# A fitted model's guesses for real and hypothetical materials (not calculations)

Within ML-r2SCAN meta-GGA, Au2BGaO8Si2 (R3c, #161) (remark: without LO-TO splitting) is found to have a top zone-centre optical mode of 1265 cm⁻¹.
Within ML-r2SCAN+U, B4MnO7 (Pmn21, #31) is found to have a m_h* of 13.3 m₀.
Within ML-r2SCAN meta-GGA, Cd2FeH8Sr (P-3m1, #164) is found to have a m_h* of 7.9 m₀.
The (31-5) surface of Cs4CoTiO6 (C2/m) was studied in ML-r2SCAN+rVV10, where its surface energy γ equals 0.39 J m⁻².
The (011) surface of CaMg2Cd2Ga3Hg (Pnma) was studied in ML-r2SCAN+rVV10, where its surface energy γ equals 0.88 J m⁻².
Cs2HgS4Ti (011) (Fddd, #70) was studied in ML-r2SCAN+rVV10, where its surface energy γ equals 0.23 J m⁻².
Within ML-r2SCAN meta-GGA, an amorphous SiO2–HfO2 dielectric stack incorporating a layer of Be–Gd–O with cation fractions of 75% Be and 25% Gd (remark: a learned potential made the glass; this method failed a lab check; the HfO2 is largely crystalline) is found to have a ΔV_T of -0.089 V.
ordered GeTe0.2Se0.8 (001) (Pm, #6) was studied in ML-r2SCAN+rVV10, where its ionization potential equals 4.69 eV.
the AlGaAs (56.25% Al)/Al0.6875Ga0.3125As0.8125Sb0.1875 heterojunction on a (001) InP substrate was studied in ML-HSE06 + spin-orbit coupling (remark: this method failed a lab check), where its valence band step from the second layer to the first layer equals -0.08 eV.
Within ML-r2SCAN meta-GGA, BeGa2N4Zr (310) (Pna21, #33) is found to have a surface energy γ of 1.56 J m⁻².
Within ML-r2SCAN+rVV10, Im-3m Mo(111) on C2/c LaNbO4(010) (remark: this method failed a lab check) is found to have an ideal work of separation (W_sep) of 1.50 J m⁻².
a film of La(111) on Zr-terminated orthorhombic perovskite-type SrZrO3(010) was studied in ML-r2SCAN+rVV10 with HSE06 band edges, where its n-type Schottky barrier equals 0.67 eV.
Within ML-r2SCAN meta-GGA, BiLaO8P2 (I-4m2, #119) is found to have an estimated VBM–CBM gap of 4.67 eV.
HfO2-ZrO2-Lu2O3 glass (molar ratio 70.8:25:4.2) was studied in ML-r2SCAN meta-GGA (remark: a learned potential made the glass), where its static dielectric constant ε_0 equals 20.0.
Within ML-r2SCAN with HSE06's shift, Se45Te38Ag17 glass (remark: a learned potential made the glass; this method failed a lab check) is found to have an estimated Tauc bandgap E_g of 0.50 eV.
GaSb/In0.0625Al0.4375Ga0.5As0.5Sb0.5 on GaSb(001) was studied in ML-HSE06 + spin-orbit coupling (remark: this method failed a lab check), where its conduction band step from the first layer to the second layer equals -0.03 eV.
the IrTe2/monolayer ZrNCl contact was studied in ML-r2SCAN+rVV10 with HSE06 band edges (remark: this method failed a lab check), where its n-type Schottky barrier equals 0.45 eV.
Within ML-r2SCAN meta-GGA, the (001) surface of Y6Mn2Ga (Immm) is found to have a work function of 3.07 eV.
AlGd3O12Sn3 (Fd-3m, #227) was studied in ML-r2SCAN meta-GGA, where its m_h* equals 2.13 m₀.
Within ML-DD-r2SCANH with spin-orbit coupling, Al2CuNaTe4 (I-4, #82) is found to have an estimated VBM–CBM gap of 2.58 eV.
F on S's site in Al2S3 (I41/amd) was studied in ML-DD-RSH-CAM (remark: further charges may be stable), where its (0/+) donor level above the valence band equals 2.98 eV.
The (010) surface of GaInSbP (Cc) (from the bulk band edges) was studied in ML-HSE06 hybrid DFT, where its ionization potential equals 5.01 eV.
Within ML-r2SCAN meta-GGA, the (N_O + O_N) defect complex in AsCa2NO3 (P-1, #2) (charge: 0) is found to have a swap energy ΔE_swap for two nearby atoms of 1.27 eV.
Within ML-r2SCAN+rVV10 with HSE06 band edges, a NiAs(10-10)/DyCl3(001) stack (remark: this method failed a lab check; 4f levels left out) is found to have an n-type Schottky barrier of 1.19 eV.
amorphous Sb44Ge7Te49 was studied in ML-r2SCAN with HSE06's shift (remark: a learned potential made the glass; this method failed a lab check), where its estimated Tauc bandgap E_g equals 0.51 eV.
Within ML-r2SCAN on a learned potential's paths, v_Te migration in BiScTe3 (R3c, #161) (ion charge: -2, path: the easiest) is found to have a migration barrier of 0.90 eV.
Al3O31Se6V7 (I-4, #82) was studied in ML-r2SCAN+U and HSE06, where its static dielectric constant equals 11.2.
Within ML-r2SCAN+rVV10, amorphous Te64Ta36 oxide (remark: a learned potential made the glass) is found to have a formation energy per atom of -1.85 eV atom⁻¹.
SiO2-K2O-La2O3 glass (molar ratio 84.4:8.7:6.9) was studied in ML-r2SCAN+rVV10 (remark: a learned potential made the glass), where its Young's modulus equals 53 GPa.
Within ML-HSE06 + spin-orbit coupling, the InGaAs (87.5% In)/InAlAs (56.25% In) heterojunction on a (001) GaP0.0625Sb0.9375 substrate (remark: this method failed a lab check) is found to have a conduction band step from the first layer to the second layer of 0.55 eV.
CuO32S4Se4Te7 (I-4, #82) was studied in ML-HSE06 hybrid DFT, where its estimated VBM–CBM gap equals 2.76 eV.
Within ML-r2SCAN+rVV10, Ta2O5-Al2O3-ZrO2 glass (molar ratio 53.6:25:21.4) (remark: a learned potential made the glass) is found to have a mass density (ρ) of 6.49 g/cm^3.